Surrogate-model predictions

We ran ML-r2SCAN+rVV10 on Fm-3m Cs<sub>2</sub>GeF<sub>6</sub>(111) on top of Fm-3m CaTe(100) and found that its ideal work of separation (W<sub>sep</sub>) is 0.2 J/m2. We ran ML-r2SCAN+rVV10 on Cm AlGa3N4(010) [wurtzite (11-20)] on R-3 MgTiO3(01-12) and found that its ideal work of separation (W<sub>sep</sub>) is 2.8 J/m2. When Fm-3m PbF<sub>2</sub>(111) on top of P6<sub>3</sub>mc CdSe(0001)B is calculated with ML-r2SCAN+rVV10, the ideal work of separation (W<sub>sep</sub>) is 0.6 J/m2. When Pm-3m VRh<sub>3</sub>(111) on top of F-43m AgI(111)A is calculated with ML-r2SCAN+rVV10 (remark: this method failed a lab check: work of separation), the ideal work of separation (W<sub>sep</sub>) is 1.2 J/m2. When P-4m2 InGaP<sub>2</sub>(100) [zincblende (110)] on top of Fm-3m NaCl(100) is calculated with ML-r2SCAN+rVV10, the ideal work of separation (W<sub>sep</sub>) is 0.3 J/m2. When Re(0001) on WO2(100) (tugarinovite structure) is calculated with ML-r2SCAN+rVV10 (remark: this method has passed no lab check, and failed one on pairs that react), the separation work is 2.2 J/m2. We ran ML-r2SCAN+rVV10 on Fd-3m LaPt<sub>2</sub>(110) on top of Fddd Sc<sub>2</sub>Se<sub>3</sub>(001) (remark: this method failed a lab check: work of separation) and found that its ideal work of separation (W<sub>sep</sub>) is 1.4 J/m2. When P4/mmm TiAlN2(001) [rock salt (100)] on Cmcm NiB(010) is calculated with ML-r2SCAN+rVV10, the ideal work of separation (W<sub>sep</sub>) is 3.6 J/m2.